Machine-learning estimates

[ML-r2SCAN+rVV10] CdMg5SeTe5 (P-62m, #189), temperature: 300: mean lattice thermal conductivity with one isotope of each element at 300 K by the Boltzmann equation in r2SCAN = 3.4 W/(m K)
[ML-DFT (r2SCAN)] Cs2Li2O4Ti (P-1, #2), T = 300 K: isotopically pure lattice thermal conductivity = 1.03 W/(m K)
[ML-r2SCAN+U] BaMnO8P2 (P-3, #147), T = 300 K: isotopically pure lattice thermal conductivity = 4.0 W/(m K)
[ML-DFT (r2SCAN)] AsHg6O8P (P1, #1), T = 300 K: isotopically pure lattice thermal conductivity = 0.88 W/(m K)
[ML-r2SCAN+rVV10] BaCo2Cu2Ge4S7 (I222, #23), T = 300 K: isotopically pure lattice thermal conductivity = 1.33 W/(m K)
[ML-r2SCAN+U] Sr7W7O30 (R-3), at 300 K: isotopically pure lattice thermal conductivity = 1.06 W/(m K)
[ML-DFT (r2SCAN)] lanthanum orthoarsenate (LaAsO4) (I41md, #109), T = 300 K: isotopically pure lattice thermal conductivity = 2.70 W/(m K)
[ML-DFT (r2SCAN)] CrGdHO5 (P21/c, #14), T = 300 K: isotopically pure lattice thermal conductivity = 2.44 W/(m K)
[ML-r2SCAN+U+rVV10] Ag4Mn5Ni2O8S12Sn3 (P1, #1), T = 300 K: isotopically pure lattice thermal conductivity = 1.08 W/(m K)
[ML-r2SCAN+rVV10] Sb2S3 (Cm), temperature: 300: mean lattice thermal conductivity with one isotope of each element at 300 K by the Boltzmann equation in r2SCAN = 1.14 W/(m K)
[ML-r2SCAN+rVV10] Br2CaO4 (P1, #1), T = 300 K: isotopically pure lattice thermal conductivity = 1.28 W/(m K)
[ML-r2SCAN+rVV10] InS3Sb5Te6 (Cmme, #67): mean lattice thermal conductivity with one isotope of each element at 300 K by the Boltzmann equation in r2SCAN = 0.88 W/(m K)